Estimates, from a fitted model

ML-estimated thermal conductivity λ [W/mK]
YbBiTe3 0.8
TiIrSi 6.5
HfSTe 3.1
Cd0.98Be0.02Hg 43
Hg3Rb2Se4 (Ibam) 0.41
InO3Rh 8
Cs6LiAl3F16 1.0
NiSbPt 21